Estimates for ideal, clean interfaces

According to surrogate r²SCAN+rVV10, Fd-3m HfW2(111) on R-3m CdCl2(0001) (remark: this method failed a lab check: work of separation) has an ideal work of separation (W_sep) of 1.1 J/m2.